These calculated values have been blurred a little, so none is exact

Crystal, Symmetry, Case, Functional, Binding energy (positive if they attract) (Ti_Hf(0) + Zr_Hf(0) → Ti_Hf–Zr_Hf(0)) [eV]
Hf1 O2, "Pca2_1, orthorhombic", complex of Zr substituting for Hf and Ti substituting for Hf (ZrHf–TiHf), approximate HSE06, 0.1